Values estimated by a neural network for real and hypothetical materials (not simulated directly)

ML-r2SCAN meta-GGA gives GaY2CaN (P4/mmm) a volume of 21.6 Å³/atom.

ML-r²SCAN+SOC predicts that SnAl3CdAs5 (P2_1) has a SOC-corrected r2SCAN band gap of 1.26 eV.